Q: What does ML-r2SCAN+rVV10 give for Li₂CO₃(001) (zabuyelite structure) covered by Rh(111) (remark: this method failed a lab check)?
A: The interfacial work of separation is 0.5 J m⁻².